A fitted model's guesses for real and hypothetical materials (not first-principles results)

We ran ML-r2SCAN with hybrid band edges on a film of a-La₀.₉Mg₀.₁O₁.₄₅ on 4H-SiC (remark: a learned potential made the glass; this method failed a lab check) and found that its electron barrier is 0.14 eV.
We ran ML-r2SCAN with hybrid band edges on a film of a-Ca₀.₆Ti₀.₄O₁.₄ on 4H-SiC (remark: a learned potential made the glass; this method failed a lab check) and found that its electron barrier is -0.10 eV.
We ran ML-r2SCAN with hybrid band edges on amorphous Hf2As2O9 on GaN (remark: a learned potential made the glass; this method failed a lab check) and found that its electron barrier is 1.94 eV.
When a film of a-Sc₀.₇Zr₀.₃O₁.₆₅ on ML MoTe₂ is calculated with ML-r2SCAN with hybrid band edges (remark: a learned potential made the glass; this method failed a lab check), the electron barrier is 2.02 eV.
We ran ML-r2SCAN with hybrid band edges on a film of a-Ti₀.₇Si₀.₃O₂ on InP (remark: a learned potential made the glass; this method failed a lab check) and found that its electron barrier is 1.75 eV.
When a film of a-In₀.₉Si₀.₁O₁.₅₅ on ML MoS₂ is calculated with ML-r2SCAN with hybrid band edges (remark: a learned potential made the glass; this method failed a lab check), the electron barrier is -0.60 eV.
We ran ML-r2SCAN with hybrid band edges on amorphous SiMgO3 on GaN (remark: a learned potential made the glass; this method failed a lab check) and found that its electron barrier is 3.01 eV.
We ran ML-r2SCAN with hybrid band edges on amorphous Nb2O5 on InGaP2 (remark: a learned potential made the glass; this method failed a lab check) and found that its electron barrier is 0.59 eV.